Estimated by a model fitted to DFT

With ML-r2SCAN+rVV10, we obtain for Bi2Ir2O7(110) grown on YRh2(110) an ideal work of separation of 3.24 J/m^2.